Estimates for ideal, clean interfaces

Calculations on AlN(11−20) with a CuPd(110) overlayer with ML-r2SCAN+rVV10 (remark: this method failed its lab check) yield a work of separation of 2.2 J/m².

Calculations on R3m BaTiO3(11-20)/R-3m Sr2NI(0001) with ML-r2SCAN+rVV10 yield a work of separation of 0.3 J/m².

Calculations on P-6m2 MoP(10-10) on Pm-3m LaZn(100) with ML-r2SCAN+rVV10 yield a work of separation of 3.3 J/m².

With ML-r2SCAN+rVV10, we obtain for C2/m Pt3Si(10-1) on Fm-3m LaBi(100) a work of separation of 2.1 J/m².

With ML-r2SCAN+rVV10, we obtain for P-3m1 AgScSe2(10-12) on Pmc21 ScAlN2(010) [wurtzite (10-10)] a work of separation of 1.3 J/m².

Calculations on Si-terminated La2SiO5(010) with an Ir(001) overlayer with ML-r2SCAN+rVV10 (remark: this method failed a lab check: a work of adhesion's change between two substrates) yield a work of separation of 1.1 J/m².

Calculations on Pm-3m LaB6(111) on Im-3m Na(110) with ML-r2SCAN+rVV10 yield a work of separation of 0.9 J/m².

Calculations on Fm-3m VN(100)/Fm-3m Co2MnSi(110) with ML-r2SCAN+rVV10 yield a work of separation of 2.4 J/m².

With ML-r2SCAN+rVV10, we obtain for Pbam Y4C5(010)/Fm-3m Pd(100) a work of separation of 3.7 J/m².

With ML-r2SCAN+rVV10, we obtain for Pm-3m FeCo(110)/Ibam Ba2ZnSb2(010) (remark: this method failed a lab check: work of separation) a work of separation of 1.5 J/m².

Calculations on P-31m Ta2N(11-2-1)/Pm-3m ScRh3(111) with ML-r2SCAN+rVV10 yield a work of separation of 4.4 J/m².

Calculations on R-3m Ti5Al2C3(0001)/Pm-3m Sc3InN(111) with ML-r2SCAN+rVV10 yield a work of separation of 4 J/m².